Machine-learning estimates, not calculations

HfO2 (Pca21), Lu replacing a Hf atom next to Mo at a Hf site; surrogate HSE06 (remark: shallow levels aren't counted); transition level above valence band (+1/0) 2.89 eV
3C-GaP, Te_P-Cr_i complex; ML-estimated HSE06; binding energy (positive if they attract) (Te_P(+1) + Cr_i(+1) → Te_P–Cr_i(+2)) -0.34 eV
MgO (Fm-3m), migration of interstitial Te, rock-salt, charge 0; ML-estimated r2SCAN; migration barrier 0.98 eV
diamond, extra, interstitial K atom beside Be substituting for C; ML-estimated HSE06; binding energy for Be_C(-1) + K_i(+1) → Be_C–K_i(0) 2.4 eV
monoclinic ZrO2 (P21/c), Ta replacing a Zr atom paired with Ta at a Zr site; ML-HSE06; neutral binding energy 0.16 eV
zinc-blende SiGe, Mg on Si's site next to Pd on Ge's site, an ordered alloy; surrogate HSE06; binding energy when E_F lies at mid-gap 0.83 eV
sinoite (Si2N2O), C_O-K_Si pair; ML-HSE06; binding energy of the pair in charge state +1 3.22 eV
4H-SiC (P63mc), nearest-neighbour pair of one Bi atom in place of a host C atom and a single Ge atom replacing Si; ML-estimated HSE06; binding energy (positive if they attract) (Bi_C(+2) + Ge_Si(0) → Bi_C–Ge_Si(+2)) -0.06 eV
theta-Al2O3, first-neighbour pair formed by Cd substituting for Al and Zr substituting for Al; ML-estimated HSE06; binding energy (positive if they attract) (Cd_Al(-1) + Zr_Al(-1) → Cd_Al–Zr_Al(-2)) -0.16 eV
zinc-blende ZnS, Y on the Zn site beside substitutional Fe on the Zn sublattice; ML-predicted HSE06; stabilization energy of the pair in Fe_Zn(0) + Y_Zn(-1) → Fe_Zn–Y_Zn(-1) 0.37 eV
cubic AlAs, Li at an Al site next to a missing As atom; ML-HSE06; complex binding energy, Li_Al(-2) + v_As(0) → Li_Al–v_As(-2) 1.11 eV
crystalline InGaZnO4, with Ga and Zn ordered in rows, Hf on In's site next to Ta on Zn's site; ML-HSE06; complex binding energy for total charge +4 -0.55 eV
Si (silicon), substitutional chlorine adjacent to substitutional vanadium; surrogate HSE; binding energy of the complex for (Cl_Si–vanadium_Si) (q = 0) from Cl_Si (q = 0) + vanadium_Si (q = 0) (positive means attraction) 1.9 eV
β-Si3N4, interstitial Be atom [0]; surrogate r2SCAN; migration barrier 0.63 eV
α-quartz SiO2 (P3221), Ca substituting for Si directly beside H at an interstitial site; ML-predicted HSE06; pair binding energy at total charge -3 -1.11 eV
wurtzite GaN, Ge on Ga's site next to interstitial Mn; estimated HSE06; binding energy (positive if they attract) (Fermi level at the valence band's top) -1.64 eV